{"formula": "AlGaSb (Al content 6.25%)/InAlAs (In content 56.25%) heterostructure grown on InP(001)", "xc": "ML-HSE06 + spin-orbit coupling", "remark": "this method failed a lab check", "valence band lineup (first layer measured from the second layer) [eV]": 1.08}
{"formula": "ZnS0.25Se0.5625Te0.1875/Al0.9375Ga0.0625As0.875Sb0.125 heterostructure grown on Ge(110)", "xc": "ML-HSE06 + spin-orbit coupling", "remark": "this method failed a lab check", "valence band lineup (first layer measured from the second layer) [eV]": -0.60}
{"formula": "In0.375Al0.375Ga0.25As/InGaAs (In content 31.25%) heterostructure grown on GaAs(001)", "xc": "ML-HSE06 + spin-orbit coupling", "remark": "this method failed a lab check", "valence band lineup (first layer measured from the second layer) [eV]": -0.19}
{"formula": "AlAsSb (Sb content 50%)/GaAsSb (Sb content 6.25%) heterostructure grown on GaAs(110)", "xc": "ML-HSE06 + spin-orbit coupling", "remark": "this method failed a lab check", "valence band lineup (first layer measured from the second layer) [eV]": 0.12}
{"formula": "ZnS0.5625Te0.4375/Si0.75Ge0.25 on GaAs(110)", "xc": "ML-HSE06 + spin-orbit coupling", "remark": "this method failed a lab check", "valence band lineup (first layer measured from the second layer) [eV]": -0.67}
{"formula": "InGaN (In content 6.25%)/GaN heterostructure grown on GaN(0001)", "xc": "ML-HSE06 + spin-orbit coupling", "remark": "this method failed a lab check", "valence band lineup (first layer measured from the second layer) [eV]": 0.08}
{"formula": "GaAs0.4375P0.5625/AlAs0.75P0.25 on InP(001)", "xc": "ML-HSE06 + spin-orbit coupling", "remark": "this method failed a lab check", "valence band lineup (first layer measured from the second layer) [eV]": 0.50}
{"formula": "Si/Zn0.4375Cd0.3125Mg0.25S0.125Se0.875 heterostructure grown on GaAs0.75P0.25(001)", "xc": "ML-HSE06 + spin-orbit coupling", "remark": "this method failed a lab check", "valence band lineup (first layer measured from the second layer) [eV]": 0.88}
{"formula": "Si0.03125Ge0.875Sn0.09375/Si heterostructure grown on Si(001)", "xc": "ML-HSE06 + spin-orbit coupling", "remark": "this method failed a lab check", "valence band lineup (first layer measured from the second layer) [eV]": 1.23}
{"formula": "In0.25Ga0.75As/In0.5625Al0.125Ga0.3125As on Ge(110)", "xc": "ML-HSE06 + spin-orbit coupling", "remark": "this method failed a lab check", "valence band lineup (first layer measured from the second layer) [eV]": -0.04}
{"formula": "AlGaAs (Al content 12.5%)/GaAs0.25P0.625Sb0.125 heterostructure grown on Ge(110)", "xc": "ML-HSE06 + spin-orbit coupling", "remark": "this method failed a lab check", "valence band lineup (first layer measured from the second layer) [eV]": -0.05}
{"formula": "HgMgSe (Hg content 68.75%)/Al0.875Ga0.125As0.4375Sb0.5625 heterostructure grown on ZnTe(110)", "xc": "ML-HSE06 + spin-orbit coupling", "remark": "this method failed a lab check", "valence band lineup (first layer measured from the second layer) [eV]": -0.73}
{"formula": "In0.9375Al0.0625As0.5P0.5/In0.3125Al0.25Ga0.4375As0.1875P0.8125 heterostructure grown on AlP(001)", "xc": "ML-HSE06 + spin-orbit coupling", "remark": "this method failed a lab check", "valence band lineup (first layer measured from the second layer) [eV]": 0.53}
{"formula": "MgSSe (Se content 62.5%)/In0.25Ga0.75As0.4375Sb0.5625 heterostructure grown on GaSb(001)", "xc": "ML-HSE06 + spin-orbit coupling", "remark": "this method failed a lab check", "valence band lineup (first layer measured from the second layer) [eV]": -2.15}
{"formula": "In0.9375Ga0.0625As/In0.875Ga0.125As0.8125Sb0.1875 on In0.125Al0.875Sb(001)", "xc": "ML-HSE06 + spin-orbit coupling", "remark": "this method failed a lab check", "valence band lineup (first layer measured from the second layer) [eV]": -0.12}
{"formula": "ZnTe/Zn0.1875Cd0.8125Se0.9375Te0.0625 heterostructure grown on Cd0.6875Mg0.3125Se(001)", "xc": "ML-HSE06 + spin-orbit coupling", "remark": "this method failed a lab check", "valence band lineup (first layer measured from the second layer) [eV]": 0.73}
{"formula": "SiGe (Ge content 75%)/Si0.4375Ge0.46875Sn0.09375 heterostructure grown on Si0.75Ge0.25(001)", "xc": "ML-HSE06 + spin-orbit coupling", "remark": "this method failed a lab check", "valence band lineup (first layer measured from the second layer) [eV]": -0.03}
{"formula": "ZnSe/Zn0.6875Cd0.3125S0.4375Se0.5625 heterostructure grown on ZnSe(001)", "xc": "ML-HSE06 + spin-orbit coupling", "remark": "this method failed a lab check", "valence band lineup (first layer measured from the second layer) [eV]": 0.20}
{"formula": "In0.5625Al0.4375As/In0.8125Ga0.1875As on InP(001)", "xc": "ML-HSE06 + spin-orbit coupling", "remark": "this method failed a lab check", "valence band lineup (first layer measured from the second layer) [eV]": -0.31}
{"formula": "AlAs/Al0.8125Ga0.1875As on GaSb(001)", "xc": "ML-HSE06 + spin-orbit coupling", "remark": "this method failed a lab check", "valence band lineup (first layer measured from the second layer) [eV]": -0.10}
{"formula": "GeSn (Sn content 12.5%)/InAlAs (In content 25%) heterostructure grown on In0.75Ga0.25P(110)", "xc": "ML-HSE06 + spin-orbit coupling", "remark": "this method failed a lab check", "valence band lineup (first layer measured from the second layer) [eV]": 1.10}
{"formula": "Hg0.3125Zn0.375Cd0.3125S/GaAsSb (Sb content 43.75%) heterostructure grown on GaAs(001)", "xc": "ML-HSE06 + spin-orbit coupling", "remark": "this method failed a lab check", "valence band lineup (first layer measured from the second layer) [eV]": -1.64}
{"formula": "AlGaAs (Al content 87.5%)/GaAsSb (Sb content 81.25%) heterostructure grown on In0.6875Ga0.3125P(001)", "xc": "ML-HSE06 + spin-orbit coupling", "remark": "this method failed a lab check", "valence band lineup (first layer measured from the second layer) [eV]": -1.33}
{"formula": "In0.1875Ga0.8125As0.625Sb0.375/In0.25Al0.6875Ga0.0625Sb heterostructure grown on GaAs(001)", "xc": "ML-HSE06 + spin-orbit coupling", "remark": "this method failed a lab check", "valence band lineup (first layer measured from the second layer) [eV]": -0.31}